| crystal | symmetry | system | method | remark | result |
|---|---|---|---|---|---|
| MoO$_{3}$(100) covered by Cd(0001) | - | - | ML-r2SCAN+rVV10 with HSE06 band edges | - | n-type Schottky barrier 0.44 eV |
| Hf$_{3}$CBi$_{2}$ | Immm, orthorhombic | - | ML-r2SCAN meta-GGA | - | resistivity ρ at 300 K 40.7 μΩ·cm |
| Tl(0001) on SrMoO4(112) (scheelite structure) | - | - | ML-r2SCAN+rVV10 with HSE06 band edges | - | n-type Schottky barrier 0.81 eV |
| B$_{0.6}$Si$_{0.28}$As$_{0.12}$ glass | - | - | ML-r2SCAN with HSE06's shift | a learned potential made the glass; this method failed a lab check | predicted Tauc optical gap 2.08 eV |
| Cu$_{2}$Hf$_{3}$O$_{8}$ | P4$_{3}$32, cubic | (110) slab | ML-r2SCAN meta-GGA | - | valence band maximum below the vacuum level 6.24 eV |
| GaHfN | I4/mmm | neutral N vacancy, N-rich | ML-r2SCAN meta-GGA | - | E$_{f}$ 3.12 eV |
| PtTe contact to single-layer MoS$_{2}$ | - | - | ML-r2SCAN+rVV10 with HSE06 band edges | this method failed a lab check | n-type Schottky barrier 0.74 eV |
| Ti$_{3}$Zr/a-SiO$_{2}$ interface | - | - | ML-r2SCAN meta-GGA | a learned potential made the glass | work of separation with slabs frozen at the interface geometry 3.45 J/m² |
| AuCu$_{3}$/6H-SiC(000$\bar{1}$) interface | - | - | ML-r2SCAN meta-GGA | - | interfacial energy per unit area (γ$_{int}$) 1.64 J/m² |
| LaAlO$_{3}$(11$\bar{2}$0) covered by Ir(111) | - | - | ML-r2SCAN+rVV10 with HSE06 band edges | - | n-type Schottky barrier 2.13 eV |
| orthorhombic AuTi3N | Cmcm, #63 | - | ML-r2SCAN meta-GGA | - | predicted VBM–CBM gap 0.00 eV |
| Rb$_{3}$(SH)S | P2$_{1}$/c, monoclinic | B$_{i}$ | an ML model of the study of a defect (r2SCAN+rVV10, against HSE06's band edges) | further charges may be stable | defect formation energy at mid-gap under the most favorable growth conditions 3.02 eV |
| orthorhombic AuCa2N | Cmcm, #63 | neutral N-site vacancy, N-rich | ML-r2SCAN meta-GGA | - | E$_{f}$ 1.26 eV |
| Pd$_{3}$Au/a-SiO$_{2}$ interface | - | - | ML-r2SCAN meta-GGA | a learned potential made the glass | work of separation with slabs frozen at the interface geometry 0.32 J/m² |
| Sc$_{5}$Tl$_{2}$C$_{3}$ | R$\bar{3}$m, rhombohedral | (01$\bar{1}$5) slab | ML-r2SCAN meta-GGA | - | E$_{surf}$ 1.43 J/m² |
| Sc$_{3}$SeS$_{3}$ | Cm, monoclinic | - | ML-HSE06 hybrid DFT | - | predicted VBM–CBM gap 0.00 eV |
| HfW$_{4}$O$_{12}$ | P$\bar{1}$, triclinic | O vacancy migration, ion charge: -2, path: the easiest | ML-HSE06 on a learned potential's paths | - | barrier height for migration 1.28 eV |
| Nd8YBi7O24 | P42nm | (110) surface | ML-r2SCAN+U | 4f levels left out | valence band maximum below the vacuum level 4.93 eV |
| cubic CaTe(100)/orthorhombic Pd$_{3}$B(010) interface | - | - | ML-r2SCAN+rVV10 | this method failed a lab check | W$_{sep}$ 1.64 J/m² |
| amorphous Hf58Sr21Zr11P10 oxide | - | - | ML-r2SCAN+rVV10 | a learned potential made the glass | mass per unit volume 7.08 g/cm³ |
| SrMg2AsP | P3m1 | - | ML-r2SCAN meta-GGA | - | ion-clamped dielectric constant 7.17 |
| Sr5Cu2Tc2Br2O12 | P212121 | at 300 K | ML-r2SCAN meta-GGA | - | lattice thermal conductivity κ$_{l}$ in the absence of isotopic disorder 1.04 W m⁻¹ K⁻¹ |
| La$_{0.52}$Si$_{0.48}$O$_{1.74}$ glass | - | - | ML-r2SCAN+rVV10 | a learned potential made the glass | Young's modulus 77 GPa |
| Ge$_{0.45}$Te$_{0.31}$Se$_{0.24}$ glass | - | - | ML-r2SCAN+rVV10 | a learned potential made the glass | Young's modulus 26.4 GPa |
| face-centered cubic Al(100)/tetragonal NaAlF$_{4}$(001) interface | - | - | ML-r2SCAN+rVV10 with HSE06 band edges | this method failed a lab check | n-type Schottky barrier 4.89 eV |
| La$_{3}$Te$_{2}$S | P$\bar{3}$m1, trigonal | one lanthanum and one sulfur atom with their lattice sites swapped, charge: 0 | ML-r2SCAN meta-GGA | - | E$_{f}$ (close antisite pair) 6.07 eV |
| CoN$_{7}$Ge$_{8}$ | P$\bar{1}$, triclinic | - | ML-r2SCAN meta-GGA | - | enthalpy of formation -0.02 eV per atom |
| Mn$_{3}$Fe | Pmm2, orthorhombic | (110) slab | ML-r2SCAN meta-GGA | - | H adsorption energy (r2SCAN) -0.78 eV |
| HfZr$_{3}$Co$_{2}$Sn$_{2}$Rh$_{3}$ | P4mm, tetragonal | - | ML-r2SCAN meta-GGA | - | ħω_p 2.65 eV |
| CuGa2AsSe2 | I-4m2 | V on Ga's site, in the growth that favours it most | ML-r2SCAN with HSE06 band edges | further charges may be stable | formation energy (E$_{F}$ = E$_{g}$/2) 0.99 eV |
| ZrAgAuB$_{2}$ | P3m1, trigonal | - | ML-r2SCAN meta-GGA | - | predicted VBM–CBM gap 0.00 eV |
| P$_{0.61}$Sr$_{0.39}$O$_{1.92}$ glass | - | - | ML-r2SCAN+rVV10 | a learned potential made the glass | Young's modulus 47.4 GPa |